Estimates, from a fitted model

# ML-estimated band gap [electron volts]; ML-estimated Debye θ [kelvin]; ML-estimated volume per atom [Å³]
BiCsTe₂ | 0.54 145 40.3
Zr₃K₂O₇ | 4.97 501 14.51
Al0.64In0.13Ga0.161B0.069N | 4.18 723 10.90
KS₃ScSi | 2.33 319 23.0
Sn₁.₂B₄.₈P | 2.26 705 11.48
LiCu3Ge2O6 | 2.52 387 11.69
Ni₂W₀.₆Mo₂.₄S₈ (No. 15) | 0.62 336 16.35
Sb₂Se₁.₃₆S₁.₆₄ | 1.40 192 25.5
GaP₀.₆Sb₀.₄ | 1.51 352 23.3
As₃NaNb₂O₁₀ | 3.15 343 14.50
Ca₃B₁.₉₂C₀.₀₈N₄ | 3.87 508 13.78
Co₂V₂CaO₈ | 1.80 440 12.23
LiNb₀.₉Ta₀.₁O₃ | 3.86 522 10.61
CSi₃N₂Cl₁₃ | 5.56 167 27.1
AgTi₆Cs₅S₂₇ (No. 159) | 1.49 211 25.7
W₂Bi₂Ta₃LaO₁₈ | 3.29 333 13.50
Li₃H₁₀C₁₀N₁₁ | 5.26 268 11.62
Cs₃.₈K₀.₂CuSb₂Cl₁₂ | 1.24 150 31.2
Cd₂PCl | 2.07 194 25.6
Ag₀.₂Li₀.₈SbTe₂ | 0.51 193 28.4
DyAlTe2 | 0.71 201 28.4
Hg₀.₈₅Ca₀.₁₅B₂O₄ | 3.95 353 11.01
LiBrO₂ | 3.26 242 14.90
BiOCl₀.₉I₀.₁ | 2.74 192 19.44